Rough figures, taken from calculations and perturbed at random

Q: What does approximate HSE06 give for the 1NN complex of Y substituting for Hf with Si at a site normally held by Hf in monoclinic HfO2 [P21/c] (remark: the host may rearrange around Si_Hf–Y_Hf(+1))?
A: The transition level above valence band (+2/+1) is 0.54 eV.

Task: estimate the approximate HSE06 result for Ga on Si's site next to Hf on Si's site in alpha-quartz SiO2 [P3221] (remark: Ga_Si–Hf_Si(0) has rearranged away from the named sites; Ga_Si–Hf_Si(-1) is lower with its parts further apart).
Answer: ε(0/-1) above the valence band maximum 2.06 eV

Q: What does approximate HSE06 give for a N atom occupying a Te site beside a Cl_Te substitution in zinc-blende ZnTe (remark: the host may rearrange around Cl_Te–N_Te(-2))?
A: The 0/-2 level, VBM-referenced is 1.78 eV.

Q: What does approximate HSE06 give for Fe on Ga's site next to Li on Ga's site in β-Ga2O3?
A: The (-1/-2) level measured from the valence band maximum is 2.07 eV.

Q: What does approximate HSE06 give for a vacancy on the B sublattice and a single Be atom replacing B on neighbouring sites in BN [F-43m] (remark: Be_B–v_B can rearrange into a lower defect)?
A: The thermodynamic -1/-2 level above the valence band is 2.82 eV.

Task: estimate the approximate HSE06 result for C on Si's site next to interstitial N in 4H-SiC (remark: C_Si–N_i(+1) can rearrange into a lower defect; the host may rearrange around C_Si–N_i(+1); C_Si–N_i(0) can rearrange into a lower defect; C_Si–N_i can rearrange into a lower defect).
Answer: (+1/0) level measured from the valence band maximum 0.92 eV

Q: What does approximate HSE06 give for one Ge atom in place of a host Al atom next to C on the Al sublattice in α-Al2O3 [R-3c] (remark: C_Al–Ge_Al(-3) has rearranged away from the named sites; the host may rearrange around C_Al–Ge_Al(-3); C_Al–Ge_Al(-4) can rearrange into a lower defect; C_Al–Ge_Al(-4) has rearranged away from the named sites; the host may rearrange around C_Al–Ge_Al(-4); C_Al–Ge_Al(-4) may not be converged)?
A: The -3/-4 thermodynamic level (from VBM) is 6.9 eV.

Q: What does approximate HSE06 give for the Hf_La substitutional defect directly beside an interstitial O atom in A-La2O3?
A: The transition level above valence band (+2/+1) is 0.57 eV.

Task: estimate the approximate HSE06 result for the Al_Si-In_Si complex in silicon.
Answer: transition level above valence band (0/-1) 0.31 eV

Q: What does approximate HSE06 give for a nearest-neighbor pair of Mg in place of one Ga atom and substitutional Li on the Ga sublattice in wurtzite GaN?
A: The E(-1/-2) − E_VBM is 1.09 eV.

Task: estimate the approximate HSE06 result for an extra, interstitial hydrogen atom in zinc-blende GaSb (remark: the host may rearrange around H_i(-1)).
Answer: +1/-1 charge-state transition energy above the VBM 0.29 eV

Task: estimate the approximate HSE06 result for Al on Hf's site next to Sr on Hf's site in HfZrO4 [Pc] (an ordered alloy) (remark: the host may rearrange around Al_Hf–Sr_Hf(-1)).
Answer: ε(-1/-3) − E_V 1.55 eV

Task: estimate the approximate HSE06 result for a complex of an Al_Si substitution and a V_O vacancy in zircon-type ZrSiO4.
Answer: transition level above valence band (0/-1) 4.1 eV

Task: estimate the approximate HSE06 result for a complex of As occupying one Ge site and As on the Ge sublattice at nearest-neighbour separation in diamond-cubic Ge [Fd-3m].
Answer: thermodynamic charge transition level (+2/+1) from the valence band 0.56 eV

Task: estimate the approximate HSE06 result for O on N's site next to interstitial H in wurtzite AlN [P63mc].
Answer: transition level above valence band (+2/0) 2.53 eV

Task: estimate the approximate HSE06 result for a nearest-neighbor pair of a H atom at an interstitial site and a H interstitial in cubic diamond (C) (remark: at or just beyond a band edge in HSE06).
Answer: thermodynamic charge transition level (+2/0) from the valence band 0.11 eV

Q: What does approximate HSE06 give for N on the O sublattice directly beside the N-on-O substitution in anatase TiO2 (remark: N_O–N_O(+8) has rearranged away from the named sites; N_O–N_O(+8) may not be converged; N_O–N_O(+6) may not be converged; a level of N_O–N_O may be missing)?
A: The transition level above valence band (+8/+6) is 1.02 eV.

Q: What does approximate HSE06 give for a missing Ga atom in crystalline InGaZnO4, with Ga and Zn ordered in rows (remark: the host may rearrange around v_Ga(0); v_Ga can rearrange into a lower defect)?
A: The ε(0/-3) − E_V is 1.72 eV.

Task: estimate the approximate HSE06 result for phosphorus on the indium site in zinc-blende InP [F-43m].
Answer: +1/0 level, VBM-referenced 1.15 eV

Q: What does approximate HSE06 give for a complex of Nb replacing a Zr atom and Y at a Zr site in monoclinic ZrO2?
A: The 0/-1 ionization level above the VBM is 3.53 eV.

Task: estimate the approximate HSE06 result for the 1NN complex of the Se_As substitutional defect with N occupying one As site in zinc-blende GaAs [F-43m] (remark: the host may rearrange around N_As–Se_As(-1)).
Answer: +1/-1 charge-state transition energy above the VBM 1.53 eV

Task: estimate the approximate HSE06 result for a nearest-neighbor pair of a vacant Ga site and Be replacing a Ga atom in In0.5Ga0.5As, with In and Ga in alternate (001) planes (the real alloy is mostly random) (remark: Be_Ga–v_Ga(-1) can rearrange into a lower defect; Be_Ga–v_Ga can rearrange into a lower defect).
Answer: -1/-2 level relative to the VBM 0.25 eV

Task: estimate the approximate HSE06 result for the first-neighbour pair formed by Al occupying one Si site and Al substituting for Si in sinoite (Si2N2O).
Answer: transition level above valence band (0/-1) 0.34 eV